The numbers that follow are not calculations or measurements: all are machine-learned estimates of what the specified method would give. Some random noise has been added.

For C occupying one Si site at the buried interface of NbAu2-covered Si(111) (remark: an idealized interface), the best-site segregation energy at the ML-predicted r2SCAN level of theory is -0.69 eV.
Our ML-predicted r2SCAN estimate of the segregation energy (negative when the best interface site is more stable than a site inside the semiconductor) for Cu at an interstitial site located at the Si(111)/ZrMo2 boundary (remark: an idealized interface) is about -0.9 eV.
Entry for the first-neighbour pair formed by the Se_Si substitutional defect and substitutional Br on the Si site in Si (Fd-3m): ML-predicted HSE06 defect-pair binding energy (all species neutral, positive for attraction) = about 2.2 eV.
The defect-pair binding energy (all species neutral, positive for attraction) for substitutional H on the Si site and S at a site normally held by Ge on neighbouring sites in SiGe, ordered as zinc blende (the real alloy is random), according to ML-predicted HSE06, is about 2.6 eV.
The ML-predicted r2SCAN prediction for the interface segregation energy (lowest-energy interface site minus semiconductor bulk site) of a single Ta interstitial sitting between the Li film and the SiGe(110) surface (remark: an idealized interface) is -0.6 eV.
This section concerns the nearest-neighbour configuration of an adsorbed Zn atom and the S vacancy in monolayer WS2, whose pair stabilization energy (energy saved by combining two neutral defects into a neutral complex) in ML-predicted HSE06 is 2.6 eV.
Turning to one Ag atom in an interstitial position at the interface of SiGe(110) with an overlayer of Pt3Si (remark: an idealized interface), the ML-predicted r2SCAN dopant segregation energy amounts to -3.0 eV.
In ML-predicted HSE06, the binding energy (energy released when two neutral defects form a neutral pair) associated with the nearest-neighbour configuration of Ru at an interstitial site and an extra Mn atom between lattice sites in germanium is about 1.24 eV.
